Rough figures, taken from calculations and perturbed at random

monoclinic HfO2 (P21/c), Sn atom occupying a Hf site next to substitutional Zr on the Hf sublattice by approximate HSE06 => pair binding energy (Sn_Hf(0) + Zr_Hf(0) → Sn_Hf–Zr_Hf(0)) -0.13 eV
4H-SiC, complex of a B atom occupying a C site and a vacancy on the Si site by approximate HSE06 (remark: B_C–v_Si can rearrange into a lower defect; v_Si can rearrange into a lower defect) => binding energy (positive if they attract) (B_C(+1) + v_Si(0) + 2 h⁺ → B_C–v_Si(+3)) 2.56 eV